These calculated values have been blurred a little, so none is exact

θ-Al2O3, F in place of one O atom next to Hf on the Al site
functional: approximate HSE06
binding energy of the -2 complex: 1.84 eV

baddeleyite-type HfO2, Sc on Hf's site next to interstitial Li
functional: approximate HSE06
reaction energy gain for Sc_Hf(-1) + Li_i(+1) → Sc_Hf–Li_i(0): 0.58 eV